At the ML-r²SCAN level, rhombohedral Ac2ScAlO6 in No. 148 shows a ΔHf of -3.72 eV per atom.